Estimates for ideal, clean interfaces

Compound & Functional & Remark & Interfacial work of separation [J/m^2] \\
\hline
HgCdTe2(112) (P-4m2) [zincblende (110)] covered by TiW(110) (Fd-3m) [bcc (110)] & ML-predicted r2SCAN+rVV10 & this method failed a lab check: work of separation & 2.25 \\
Ti2AlN(0001) (P6_3/mmc) covered by PtSn2(110) (Fm-3m) & ML-predicted r2SCAN+rVV10 & - & 3.27 \\
CuAu(101) on MoN-ended MoN(11−20) (δ-MoN structure) & ML-predicted r2SCAN+rVV10 & this method has passed no lab check, and failed one on pairs that react & 2.8 \\
interface between niobium(110) and tantalum pentoxide (111) & ML-predicted r2SCAN+rVV10 & this method failed a lab check: a work of adhesion's change between two substrates & 2.14 \\
interface between zirconium(0001) and TaN-terminated ditantalum nitride (−12−11) & ML-predicted r2SCAN+rVV10 & this method has passed no lab check, and failed one on pairs that react & 4.41 \\
HoHg(100) (Pm-3m) covered by PdGa(100) (P2_13) & ML-predicted r2SCAN+rVV10 & - & 2.89 \\
HoTl(100) (Pm-3m) covered by iridium(100) (Fm-3m) & ML-predicted r2SCAN+rVV10 & - & 5.06 \\
rubidium iodide (110) (Fm-3m) covered by vanadium aluminum carbide (10-10) (P6_3/mmc) & ML-predicted r2SCAN+rVV10 & this method failed a lab check: work of separation & 0.31 \\